Estimates, from a fitted model

compound | ML-estimated Debye temperature [K]
CeAsCoO = 320
FeSi2Rh = 530
Ce3Ni = 140
AlBiSSeO = 240
trigonal Y5Si6Bi2 (No. 162) = 330
Ge7Rh3 = 380
CaCd4Pt2 = 200
YRu0.01Co1.99Ge2 = 400